ML estimates for known or invented materials (not first-principles results).

With ML-r2SCAN+rVV10, we obtain for Bi5Sb3(0001) surface (space group No. 193) a work function Φ of 4.01 eV. With ML-hybrid DFT (HSE06), we obtain for a tellurium vacancy defect in PbLa2Te4 (space group No. 122) (remark: further charges may be stable) a transition level ε(-1/0) measured from the VBM of 1.49 eV.